Rough figures, taken from calculations and perturbed at random

Formula & Symmetry & System & Method & Remark & Result \\
\hline
monoclinic HfO2 & P21/c & Lu on Hf's site next to Y on Hf's site & approximate HSE06 & the host may rearrange around Lu_Hf–Y_Hf(+1); the host may rearrange around Y_Hf(+1) & binding energy (positive if they attract) (Lu_Hf(0) + Y_Hf(+1) → Lu_Hf–Y_Hf(+1)) 1.3 eV \\
4H-carborundum & P6$_3$mc & Si on the C site adjacent to an Al dopant on a Si site & approximate HSE06 & Al_Si–Si_C(+4) may not be converged & binding energy (positive if they attract) (Al_Si(0) + Si_C(+1) + 3 h⁺ → Al_Si–Si_C(+4)) 1.8 eV \\